Estimates for ideal, clean interfaces

Q: What does surrogate r2SCAN+rVV10 give for lanthanum fluorosulfide (001) on top of Sr3SiO(100)?
A: The work of separation is 0.77 J/m².

Q: What does surrogate r2SCAN+rVV10 give for Pm-3m BaNbO3(111) on I4/mmm Pa(101)?
A: The work of separation is 3.13 J/m².

Task: estimate the surrogate r2SCAN+rVV10 result for Cr5B3(112) on top of CuAu3(100).
Answer: work of separation 3.69 J/m²

Task: estimate the surrogate r2SCAN+rVV10 result for dizirconium silicide (211) on top of MgAu(110).
Answer: work of separation 2.45 J/m²

Q: What does surrogate r2SCAN+rVV10 give for F-43m ScNiBi(100) on P21/c As2Se3(010)?
A: The work of separation is 1.04 J/m².

Task: estimate the surrogate r2SCAN+rVV10 result for Ti3InN(110) on top of CoPt(001).
Answer: work of separation 5.08 J/m²

Q: What does surrogate r2SCAN+rVV10 give for Ru2Si(100) on top of aluminum(100)?
A: The work of separation is 4.79 J/m².

Q: What does surrogate r2SCAN+rVV10 give for diplatinum silicide (101) on top of lithium(100)?
A: The work of separation is 2.77 J/m².